Formula, Theory, Remark, VBM of InAs0.75Sb0.25 relative to AlAs [eV]
"InAsSb (Sb fraction 0.25)/AlAs heterojunction, pseudomorphic on GaAs(001)", ML-HSE06+SOC, this method failed a lab check, 1.3